Output of a DFT surrogate (not first-principles results).

ML-HSE06 run on Cs2CrBrCl5 in Fmm2 finished: estimated energy band gap = 0.87 eV
ML-r²SCAN run on intermetallic Pt2Ga2Al in P-3m1, (10-10)-oriented surface finished: energy of adsorption of HCOO (r²SCAN meta-GGA) = -2.17 eV